1. La2AgSn8 (P4/mmm, tetragonal): ML-r2SCAN meta-GGA incompressibility 56 GPa
2. Sb(0001)–rutile-type TiO2(110) interface: ML-r2SCAN+rVV10 with HSE06 band edges Schottky barrier height for electrons 0.61 eV
3. Sr2Pd2Ir (I-4m2, tetragonal), (100) surface: ML-r2SCAN meta-GGA surface energy σ 0.93 J/m^2
4. K6IBr3Cl2 (C2/m): ML-r2SCAN+rVV10 effective mass of holes 3.18 m₀
5. a-Te56Ga27Se17: an ML model of a learned potential ρ_mass 5.18 g/cm³
6. InSb0.25As0.75–CdTe0.0625S0.9375 heterointerface, (110) orientation, at the in-plane lattice constant of CdSe: ML-HSE06 + spin-orbit coupling (remark: this method failed a lab check) valence band step from CdS0.9375Te0.0625 to InAs0.75Sb0.25 1.27 eV
7. NbSn2 on GaN(000-1): ML-r2SCAN with HSE06 band edges (remark: this method failed a lab check) Schottky barrier height for electrons 1.57 eV
8. CuSb2As2O11 (I4/mcm, tetragonal): ML-r2SCAN+U and HSE06 optical dielectric constant 3.50
9. BaAg2Sn2 (C2/m, monoclinic), (11-3) surface: ML-RPBE CO adsorption energy using the revised PBE functional of Hammer, Hansen and Nørskov -0.27 eV
10. Al0.5Ga0.5As0.9375P0.0625–In0.375Ga0.625As0.25P0.75 heterointerface, (001) orientation, at the in-plane lattice constant of GaAs: ML-HSE06 + spin-orbit coupling (remark: this method failed a lab check) valence band step from In0.375Ga0.625As0.25P0.75 to Al0.5Ga0.5As0.9375P0.0625 0.00 eV
11. Hg(SCN)2 (C2/m, monoclinic): ML-r2SCAN meta-GGA electronic part of the relative permittivity at the r²SCAN level 4.11
12. Zr2As2Te (P2_1/m, monoclinic): ML-r2SCAN+rVV10 shear elastic modulus 46.9 GPa